Machine-learning estimates, not calculations

[ML-estimated r²SCAN+rVV10] cubic Na(111)/cubic BaSnO3(110) (remark: this method failed a lab check: work of separation): W_sep = 1.44 J m-2
[ML-estimated r²SCAN+rVV10] Fm-3m Co2MnSi(211) on P4/nmm BiOCl(001) (remark: this method failed a lab check: work of separation): W_sep = 0.58 J m-2
[ML-estimated r²SCAN+rVV10] cubic PrB6(111)/hexagonal Zr3Al3C5(0001): W_sep = 2.37 J m-2
[ML-estimated r²SCAN+rVV10] hexagonal HfB2(0001)/monoclinic Nb2O5(100) (remark: this method failed a lab check: work of separation): W_sep = 3.53 J m-2
[ML-estimated r²SCAN+rVV10] HfO2(010) [Pbca]/cubic PbSe(111): W_sep = 0.54 J m-2
[ML-estimated r²SCAN+rVV10] orthorhombic Pd3S(110)/orthorhombic CsS(011) (remark: this method failed a lab check: work of separation): W_sep = 0.81 J m-2
[ML-estimated r²SCAN+rVV10] hexagonal MoN(11-20)/tetragonal TiAl(101): W_sep = 4.84 J m-2
[ML-estimated r²SCAN+rVV10] Pnma NaMgF3(010) on Pcca BiGaO3(001): W_sep = 0.98 J m-2